ML-r²SCAN+rVV10 with HSE06 band edges predicts that the Ta(110)/Sc₂Si₂O₇(111) interface has a φ_Bn of 1.8 eV. ML-r²SCAN+rVV10 with HSE06 band edges predicts that the Rh(111)/Ta₂O₅(110) interface has a φ_Bn of 2.1 eV. ML-r²SCAN+rVV10 with HSE06 band edges gives the Co(0001)/Sr-ended SrSnO₃(010) interface a φ_Bn of 0.3 eV. ML-r²SCAN+rVV10 with HSE06 band edges predicts that the W(110)/BiOCl(001) interface has a φ_Bn of -0.1 eV. ML-r²SCAN+rVV10 with HSE06 band edges gives the Os(0001)/anatase-type TiO₂(101) interface a φ_Bn of 0.3 eV. ML-r²SCAN+rVV10 with HSE06 band edges gives Cu(001) on NaF(001) (rock salt structure) a φ_Bn of 4.0 eV. ML-r²SCAN+rVV10 with HSE06 band edges predicts that the W(110)/LiNbO₃(112̄0) interface has a φ_Bn of 0.9 eV. ML-r²SCAN+rVV10 with HSE06 band edges gives the Rh(001)/LiYF₄(112) interface a φ_Bn of 4.5 eV. ML-r²SCAN+rVV10 with HSE06 band edges predicts that Ir(111) on YPO4(100) (zircon structure) has a φ_Bn of 4.2 eV. ML-r²SCAN+rVV10 with HSE06 band edges predicts that the Ni(001)/LiYF₄(112) interface has a φ_Bn of 4.1 eV. ML-r²SCAN+rVV10 with HSE06 band edges predicts that the Ba(110)/CaZrO₃(001) interface has a φ_Bn of 0.7 eV. ML-r²SCAN+rVV10 with HSE06 band edges gives the Bi(0001)/MgAl₂O₄(001) interface a φ_Bn of 3.5 eV. ML-r²SCAN+rVV10 with HSE06 band edges predicts that the Ca(111)/MgF₂(110) interface has a φ_Bn of 1.6 eV. ML-r²SCAN+rVV10 with HSE06 band edges predicts that the Ir(001)/HfGeO₄(112) interface has a φ_Bn of 3.0 eV. ML-r²SCAN+rVV10 with HSE06 band edges predicts that the Ni(111)/BaSO₄(100) interface has a φ_Bn of 3.3 eV. ML-r²SCAN+rVV10 with HSE06 band edges gives the Au(001)/GaN(112̄0) interface a φ_Bn of 1.5 eV. ML-r²SCAN+rVV10 with HSE06 band edges gives Rh(111) on Al2SiO5(101) (andalusite structure) a φ_Bn of 3.2 eV. ML-r²SCAN+rVV10 with HSE06 band edges predicts that the NiAl(110)/NaCl(110) interface has a φ_Bn of 3.0 eV. ML-r²SCAN+rVV10 with HSE06 band edges gives the Pb(111)/LaOBr(001) interface a φ_Bn of 1.3 eV. ML-r²SCAN+rVV10 with HSE06 band edges gives the Sn(100)/ZnAl₂O₄(001) interface a φ_Bn of 2.5 eV. ML-r²SCAN+rVV10 with HSE06 band edges predicts that the Ag(111)/PbF₂(111) interface has a φ_Bn of 2.2 eV. ML-r²SCAN+rVV10 with HSE06 band edges gives the NiAl(110)/La₂SiO₅(100) interface a φ_Bn of 2.4 eV. ML-r²SCAN+rVV10 with HSE06 band edges gives the Sr(001)/LaScO₃(100) interface a φ_Bn of 1.3 eV. ML-r²SCAN+rVV10 with HSE06 band edges predicts that the Cu₃Au(111)/diamond-type C(111) interface has a φ_Bn of 3.8 eV. ML-r²SCAN+rVV10 with HSE06 band edges gives Co(0001) on Ca-ended CaSnO3(010) (orthorhombic perovskite structure) a φ_Bn of 0.5 eV. ML-r²SCAN+rVV10 with HSE06 band edges predicts that the V(110)/LaPO₄(001) interface has a φ_Bn of 2.6 eV. ML-r²SCAN+rVV10 with HSE06 band edges gives the TiN(001)/Sc₂O₃(110) interface a φ_Bn of 1.5 eV. ML-r²SCAN+rVV10 with HSE06 band edges predicts that the NiAl(110)/Si₂N₂O(110) interface has a φ_Bn of 4.0 eV. ML-r²SCAN+rVV10 with HSE06 band edges gives the Re(0001)/Ta₃N₅(110) interface a φ_Bn of 0.4 eV. ML-r²SCAN+rVV10 with HSE06 band edges gives the CuAu(101)/KCl(110) interface a φ_Bn of 3.0 eV. ML-r²SCAN+rVV10 with HSE06 band edges predicts that the Zr(0001)/ZrO2-ended BaZrO₃(001) interface has a φ_Bn of 0.6 eV. ML-r²SCAN+rVV10 with HSE06 band edges predicts that Tl(0001) on SnO2(110) (rutile structure) has a φ_Bn of -0.5 eV.